# ML estimates for materials that may not exist

Sr2ZnHfS5 (space group Ama2, No. 40) | ML-r²SCAN | incompressibility: 51 GPa